Estimates only: a machine-learned model predicted what each named method would give, and no value below is a calculation or measurement. Some random noise has been added.

The ML-predicted r2SCAN value of the interfacial work of separation for Au(111) on Pd-ended delafossite-type PdCoO2(0001) with 2.1 atoms/nm² of Ti between them (remark: not checked against measurements) is 2.8 J/m2.
Q: What is the ML-predicted r2SCAN+rVV10 interfacial work of separation for Y2O3(110) (bixbyite structure) covered first with 1.0e15 H atoms per square centimetre and then with V(110) (remark: this method failed a lab check: a work of adhesion's change between two substrates)? A: 1.4 J/m2.
The ML-predicted r2SCAN+rVV10 number for the work of separation (relaxed separated slabs minus the joined interface, per unit area, with the impurity on its preferred side) of a layer of K(110) on a substrate of tungsten carbide-type MoC(10-11) with 7.5 atoms/nm² of C sandwiched between them (remark: this method has passed no lab check, and failed one on pairs that react) is about 1.1 J/m2.
The short answer is that the ML-predicted r2SCAN relaxed work of separation (impurity left on the energetically preferred surface) for the Pd(111)-on-Mo2C(111) (ζ-Fe2N structure) interface carrying 6.1 atoms/nm² of C (remark: not checked against measurements) is 2.45 J/m2.
Modelling Ni2B(101) (CuAl2 structure) coated with Pt(111), with 1.3e15 H atoms per square centimetre at the boundary (remark: this method has passed no lab check, and failed one on pairs that react) with ML-predicted r2SCAN+rVV10, one finds that the work of separation (relaxed, with the impurity staying on whichever surface gives the lower energy) is 2.8 J/m2.
The ML-predicted r2SCAN+rVV10 functional places the relaxed work of separation for CuZn(110)/CoSi(110) (FeSi structure) with 2.8e14 atoms/cm² of Cl between film and substrate (remark: this method has passed no lab check, and failed one on pairs that react) at 1.4 J/m2.
Here the relaxed separation energy per unit area for a film of Cu(111) on Hf-ended aluminium diboride-type HfB2(0001) with Ti at a coverage of 0.62 ML at the interface (remark: not checked against measurements) is given by ML-predicted r2SCAN as 3.7 J/m2.
This section concerns the interface between Cd(0001) and ZrO2(100) (polar orthorhombic hafnia structure) containing an amount of B equivalent to 2/3 ML (remark: not checked against measurements), whose relaxed work of separation in ML-predicted r2SCAN is 0.3 J/m².
Note on the K(110)/Co2Si-type Ni2Si(100) interface after the addition of Mg at 11.6 atoms per nm² (remark: not checked against measurements): relaxed work of adhesion with ML-predicted r2SCAN is 0.57 J/m2.
